Estimates, from a fitted model

Table. ML-estimated Poisson ratio.
YTl6SiAgS7 | 0.32
NbGa | 0.28
Mn2B2Pb | 0.24
AlCu2Ni2 | 0.32
cubic Rb0.98K0.02F [Fm-3m] | 0.29
B6N | 0.15
AgInSe2O6 | 0.30
Sb2V3H3O9 | 0.29